compound, theory, remark, Young's modulus E [GPa]
amorphous 32.8Na2O-54SiO2-13.1B2O3 (mol%), ML-r2SCAN+rVV10, a learned potential made the glass, 42.5
amorphous 39.3Al2O3-31.6Y2O3-29.1HfO2 (mol%), ML-r2SCAN+rVV10, a learned potential made the glass, 131
amorphous In9Se67S24, ML-r2SCAN+rVV10, a learned potential made the glass, 14.0
amorphous 86TiO2-14SrO (mol%), ML-r2SCAN+rVV10, a learned potential made the glass, 108
amorphous Ga71Ba21In8 oxide, ML-r2SCAN+rVV10, a learned potential made the glass, 79
amorphous Ni57Y24Si19, ML-r2SCAN, a learned potential made the glass; the modulus is about 15% above a fully relaxed glass's, 94
amorphous Zr87Si13 oxide, ML-r2SCAN+rVV10, a learned potential made the glass, 130
amorphous Ti81Al13Zr6, ML-r2SCAN, a learned potential made the glass; the modulus is about 15% above a fully relaxed glass's, 96
amorphous 48.8ZnO·22In2O3·29.3SnO2, ML-r2SCAN+rVV10, a learned potential made the glass, 109
amorphous 86.4SiO2-6.8Y2O3-6.8Nb2O5 (mol%), ML-r2SCAN+rVV10, a learned potential made the glass, 65
amorphous As59Al32Sn9 oxide, ML-r2SCAN+rVV10, a learned potential made the glass, 67
amorphous W70H30 (ρ = 2.134 g/cm³), ML-r2SCAN+rVV10, a learned potential made the glass, 232